Machine-learning estimates, not calculations

TaC(100)/Te(101̄0)
functional: ML-predicted r²SCAN+rVV10
remark: this method failed a lab check: work of separation
work of separation W_sep: 1.36 J m⁻²

CaAl₄O₇(100)/GdVO₄(110)
functional: ML-predicted r²SCAN+rVV10
work of separation W_sep: 1.32 J m⁻²

RhSi(100)/MgCu₂(100)
functional: ML-predicted r²SCAN+rVV10
work of separation W_sep: 3.35 J m⁻²

SnSe₂(0001)/Ga₃PO₇(112̄0)
functional: ML-predicted r²SCAN+rVV10
work of separation W_sep: 0.4 J m⁻²

V(110)/LiGaO₂(100)
functional: ML-predicted r²SCAN+rVV10
remark: this method failed a lab check: a work of adhesion's change between two substrates
work of separation W_sep: 2.8 J m⁻²

Pnma NiSi(111) on P42/mnm CoGa3(001)
functional: ML-predicted r²SCAN+rVV10
work of separation W_sep: 2.95 J m⁻²

WN(101̄0)/NiS(022̄1)
functional: ML-predicted r²SCAN+rVV10
work of separation W_sep: 0.83 J m⁻²

HfRu(111)/Ar(111)
functional: ML-predicted r²SCAN+rVV10
remark: this method failed a lab check: work of separation
work of separation W_sep: 0.21 J m⁻²

VH₂(110)/tetragonal PbTiO₃(210)
functional: ML-predicted r²SCAN+rVV10
remark: this method failed a lab check: work of separation
work of separation W_sep: 1.93 J m⁻²

rhombohedral InSe(0001)/PbClF(001)
functional: ML-predicted r²SCAN+rVV10
work of separation W_sep: 0.19 J m⁻²

ThRh₃(100)/HfRu(100)
functional: ML-predicted r²SCAN+rVV10
work of separation W_sep: 6.03 J m⁻²

Pm-3m LaPd3(100) on Fd-3m ZrMo2(100)
functional: ML-predicted r²SCAN+rVV10
work of separation W_sep: 4.38 J m⁻²